Approximate values from a learned model for materials that may not exist (not simulated directly):

- NaSn2Te3 (Pnma): ML-r²SCAN+rVV10 real part of the dielectric function at 633 nm 12.7
- BaLa2Ir (R3m): ML-r²SCAN real part of the dielectric function at 633 nm -4.9
- Ce2Ag3Pd15S11 (Pma2): ML-r²SCAN real part of the dielectric function at 633 nm 3.2
- ScTi3Ag18Pd2 (P-31m): ML-r²SCAN real part of the dielectric function at 633 nm -7.5
- Ac5Si3 (I4/mcm): ML-r²SCAN real part of the dielectric function at 633 nm 1.5
- Zr3TaRu4 (R-3m): ML-r²SCAN real part of the dielectric function at 633 nm 8.9
- SrVPt (Pnma): ML-r²SCAN real part of the dielectric function at 633 nm 1.4
- ZrCoPdSc (F-43m): ML-r²SCAN real part of the dielectric function at 633 nm -0.7
- Zn2Si6GeIr7 (P4bm): ML-r²SCAN real part of the dielectric function at 633 nm 9.5
- La5BiSe4 (I4/m): ML-r²SCAN real part of the dielectric function at 633 nm 2.6
- SrPtPdB2 (I-4m2): ML-r²SCAN real part of the dielectric function at 633 nm 0.3
- Sc3CaGa2 (P4/mmm): ML-r²SCAN real part of the dielectric function at 633 nm -4.6
- Zr6TiRh5 (Immm): ML-r²SCAN real part of the dielectric function at 633 nm -7.0
- Sc4ZrPd5 (P4/mmm): ML-r²SCAN real part of the dielectric function at 633 nm -5.9
- Zn2Ag2Sn2Rh3Au (Pm): ML-r²SCAN real part of the dielectric function at 633 nm -3.0
- YScAsTe (R3m): ML-r²SCAN+rVV10 real part of the dielectric function at 633 nm 8.1
- IrHfGa (P63/mmc): ML-r²SCAN real part of the dielectric function at 633 nm 3.7
- Y5MgCu6 (Immm): ML-r²SCAN real part of the dielectric function at 633 nm -4.0
- Mg5FeSi2Ag2Pt (P3m1): ML-r²SCAN real part of the dielectric function at 633 nm 1.8
- TaTi3V12Fe16 (Cm): ML-r²SCAN real part of the dielectric function at 633 nm 3.4
- Rh4Ge3Bi (Pm): ML-r²SCAN real part of the dielectric function at 633 nm 7.5
- Sc2Au2Zn15 (R-3m): ML-r²SCAN real part of the dielectric function at 633 nm -1.0
- Sc2Pd3Ga4 (C2/m): ML-r²SCAN real part of the dielectric function at 633 nm -4.1
- Sc2Ga3Ge3Pd (P-3m1): ML-r²SCAN real part of the dielectric function at 633 nm -0.2
- CaDyPd2Pt6B2 (P6/mmm): ML-r²SCAN real part of the dielectric function at 633 nm -4.6
- La4CuAu3 (Pmm2): ML-r²SCAN real part of the dielectric function at 633 nm -8.6
- YbNiCu4 (P4/nmm): ML-r²SCAN real part of the dielectric function at 633 nm -9.6
- Ca2Mg2Pd (Ibam): ML-r²SCAN real part of the dielectric function at 633 nm -12.7
- Ba2NiAg (Amm2): ML-r²SCAN real part of the dielectric function at 633 nm -2.0
- Tm5Sb4Te (Immm): ML-r²SCAN+rVV10 real part of the dielectric function at 633 nm 10.9
- NbV2Mg3 (P4/mmm): ML-r²SCAN real part of the dielectric function at 633 nm -1.0
- Ba2Mg3TiIn4 (Cm): ML-r²SCAN real part of the dielectric function at 633 nm -1.2